crystal & functional & interface energy [J/m²] \\
\hline
film of Er$_5$Si$_3$ on Si (111), with Al segregated at the interface & ML-DFT-r2SCAN & 0.44 \\
Ta3Sn on AlGaN2(000-1) & ML-DFT-r2SCAN & 0.40 \\
HfH2 on 4H-SiC(0001) & ML-DFT-r2SCAN & 1.94 \\
film of Ni on Si (110), with N segregated at the interface & ML-DFT-r2SCAN & -1.56 \\
film of Gd on H-terminated diamond (111) & ML-DFT-r2SCAN & -0.35 \\
NbB on CdZnTe2(110) & ML-DFT-r2SCAN & 1.72 \\
film of V$_3$Ge on CdS (0001) & ML-DFT-r2SCAN & 0.24 \\
film of Mo$_3$Si on GaN (0001) & ML-DFT-r2SCAN & 1.86 \\
film of NbPt$_2$ on AlGaN$_2$ (0001) & ML-DFT-r2SCAN & 1.87 \\
film of LaSe on Ga$_2$AsSb (110) & ML-DFT-r2SCAN & 0.36 \\
film of HfZn$_2$ on InP (110) & ML-DFT-r2SCAN & 0.26 \\
MgRh on diamond(111) & ML-DFT-r2SCAN & 3.37 \\